Output of a DFT surrogate for known or invented materials (not simulated directly)

ML-r2SCAN meta-GGA run on hexagonal C4GaIn3Ta4 [P63/mmc, no. 194], neutral V_Ga center, Ga-rich regime finished: ΔE_f = 1.08 eV
ML-r2SCAN meta-GGA run on tetragonal CaMgSe2 [P43212, no. 96], neutral V_Se center, Se-rich regime finished: ΔE_f = 4.55 eV
ML-r2SCAN meta-GGA run on tetragonal Ag2GaInSe4 [I-4, no. 82], neutral V_Se center, Se-rich regime finished: ΔE_f = 2.20 eV
ML-r2SCAN+rVV10 run on La4IrS3 [I4/mmm], neutral Ir vacancy, Ir-rich finished: ΔE_f = 1.13 eV
ML-r2SCAN meta-GGA run on hexagonal Al9Nb2Sr [P6/mmm, no. 191], neutral V_Sr center, Sr-rich regime finished: ΔE_f = 2.40 eV
ML-r2SCAN+rVV10 run on monoclinic Ag2CaS4Si [Pc, no. 7], neutral V_S center, S-rich regime finished: ΔE_f = 2.50 eV
ML-r2SCAN+rVV10 run on monoclinic Cu2MnP2S5Sc4 [Cc, no. 9], neutral V_P center, P-rich regime finished: ΔE_f = 2.82 eV
ML-r2SCAN+rVV10 run on orthorhombic Ca2IrLa [Cmcm, no. 63], neutral V_La center, La-rich regime finished: ΔE_f = 2.43 eV